{"formula": "MgAg5In2", "sg": "I4/mmm", "xc": "ML-r2SCAN meta-GGA", "ω_p [eV]": 7.65}
{"formula": "HY5S6", "sg": "C2/m", "xc": "ML-r2SCAN meta-GGA", "ω_p [eV]": 3.20}
{"formula": "MgAuB", "sg": "F-43m", "xc": "ML-r2SCAN meta-GGA", "ω_p [eV]": 6.86}
{"formula": "La3Pd2Zn9", "sg": "Immm", "xc": "ML-r2SCAN meta-GGA", "ω_p [eV]": 3.36}
{"formula": "AgMo6S8", "sg": "R-3", "xc": "ML-r2SCAN meta-GGA", "ω_p [eV]": 1.62}
{"formula": "Co4Au3Al", "sg": "R-3m", "xc": "ML-r2SCAN meta-GGA", "ω_p [eV]": 5.38}
{"formula": "Y8In2Sn", "sg": "C2/m", "xc": "ML-r2SCAN meta-GGA", "ω_p [eV]": 1.74}
{"formula": "BaErSn", "sg": "P4/nmm", "xc": "ML-r2SCAN meta-GGA", "ω_p [eV]": 1.31}